These calculated values have been blurred a little, so none is exact.

Checked the approximate r2SCAN lowest energy found at a separation of 5.45 Å relative to the nearest-neighbor pair (charge state 0) for the In_Si-Bi_Si complex in diamond cubic Si and got 0.15 eV.
Checked the approximate r2SCAN lowest energy found at a separation of 5.67 Å relative to the nearest-neighbor pair (charge state 0) for the Li_Zn-In_Zn complex in zinc-blende ZnSe (F-43m) and got 0.09 eV.
Checked the approximate r2SCAN lowest energy found at a separation of 4.54 Å relative to the nearest-neighbor pair (charge state 0) for the O_N-Be_Ga complex in alpha-GaN and got 0.60 eV.
This section concerns the V_C-O_C complex in 3C-SiC (F-43m), whose lowest energy found at a separation of 4.36 Å relative to the nearest-neighbor pair (charge state +2) in approximate r2SCAN is about 1.25 eV.
In the case of the Ga_Zr-F_O complex in baddeleyite (ZrO₂), the lowest energy found at a separation of 3.75 Å relative to the nearest-neighbor pair (charge state 0) from approximate r2SCAN is about 0.4 eV.
Checked the approximate r2SCAN lowest energy found at a separation of 4.92 Å relative to the nearest-neighbor pair (charge state -4) for the C_O-Ba_Hf complex in monoclinic HfO₂ and got about -1.18 eV.
We consider the F_O-As_Ge complex in tetragonal GeO₂, for which the approximate r2SCAN lowest energy found at a separation of 3.35 Å relative to the nearest-neighbor pair (charge state +2) is about -0.2 eV.
The entry for the Sc_Al-C_N complex in wurtzite AlN (P6₃mc) records the approximate r2SCAN lowest energy found at a separation of 3.64 Å relative to the nearest-neighbor pair (charge state -1) as about -0.1 eV.
For the Mg_Zn-F_O complex in monoclinic InGaZnO₄ (P2/m, alloy with ordered site occupancy), the lowest energy found at a separation of 4.44 Å relative to the nearest-neighbor pair (charge state +1) expected from approximate r2SCAN is 0.15 eV.
As for the Bi_Ge-As_Ge complex in α-Ge, the lowest energy found at a separation of 4.71 Å relative to the nearest-neighbor pair (charge state +2) with approximate r2SCAN comes out at about 0.0 eV.
According to approximate r2SCAN, the lowest energy found at a separation of 5.45 Å relative to the nearest-neighbor pair (charge state +1) for the Sn_Si-Sb_Si complex in diamond cubic Si equals about -0.06 eV.
The value we adopt for the approximate r2SCAN lowest energy found at a separation of 3.57 Å relative to the nearest-neighbor pair (charge state +1) of the Zr_Hf-F_O complex in monoclinic HfO₂ (P2₁/c) is -0.2 eV.
At the approximate r2SCAN level, the lowest energy found at a separation of 4.81 Å relative to the nearest-neighbor pair (charge state -3) for the V_Zr-F_O complex in monoclinic ZrO₂ (remark: F_O–v_Zr can rearrange into a lower defect) is about 0.89 eV.
In approximate r2SCAN, the lowest energy found at a separation of 4.57 Å relative to the nearest-neighbor pair (charge state -1) associated with the F_O-Ca_Zr complex in monoclinic ZrO₂ is about 0.49 eV.
Our approximate r2SCAN estimate of the lowest energy found at a separation of 4.35 Å relative to the nearest-neighbor pair (charge state +4) for the P_C-F_C complex in 4H-SiC (remark: F_C–P_C(+4) may not be converged) is about -0.21 eV.
Density functional theory with approximate r2SCAN puts the lowest energy found at a separation of 4.5 Å relative to the nearest-neighbor pair (charge state -1) for the C_N-As_N complex in wurtzite GaN (P6₃mc) at about 0.06 eV.
